Estimates for ideal, clean interfaces

## orthorhombic NbB (001) on cubic Th (111)
ML-estimated r2SCAN+rVV10 results
work of separation (WoS): 3.37 J m⁻²

## K (110) in contact with Mg-ended KMgF$_3$ (001)
ML-estimated r2SCAN+rVV10 results
remark: this method failed a lab check: a work of adhesion's change between two substrates
interfacial cleavage energy: 0.32 J m⁻²

## hexagonal Sr (10-10) on cubic LiTl (100)
ML-estimated r2SCAN+rVV10 results
work of separation (WoS): 1.29 J m⁻²

## cubic CsCl (100) on cubic LiCl (100)
ML-estimated r2SCAN+rVV10 results
work of separation (WoS): 0.16 J m⁻²